Estimates, from a fitted model

For each compound: ML-estimated melting temperature [K]; ML-estimated Debye temperature [K]
As4Ru3: 1500, 392
iron thioaluminate (FeAl2S4): 1500, 366
rhombohedral scandium iodide (ScI3) (R-3): 1000, 136
Rb2OsCl6: 750, 144
Eu3FeTe6: 1300, 170
INO: 320, 132
Eu3NdSb4: 1700, 193
In3Mg: 600, 161
BaLiRbS2: 1300, 241
K3PrBr6: 910, 145
BaIn2GeSe6: 1200, 191
MnAlInTe4: 1100, 182
Cl4H3Rb: 300, 173
LiAuCl4: 490, 149
Ca2Fe2MgS6: 1400, 317
F6K3Nd: 1300, 283
Co10Ni2Sm: 1600, 378
indium(III) chloride (InCl3): 680, 166
As3Sc5: 2300, 380
LaGa3: 1400, 287
LuSm: 1500, 166
B15I2Se4: 1700, 472
CClO: 280, 196
O5PdY2: 2000, 439